ML estimates (not calculations):

orthorhombic PtYNi2(001) surface (No. 38) by ML-RPBE => DFT-RPBE adsorption energy E_ads of O -0.7 eV